Machine-learning estimates, not calculations

P63/mmc Os(10-10) on P63mc CdSe(10-10) by ML-estimated r2SCAN+rVV10 (remark: this method failed a lab check: work of separation) -> separation work 1.8 J/m²
SiGe(110) grown on SrTe(100) by ML-estimated r2SCAN+rVV10 -> separation work 0.5 J/m²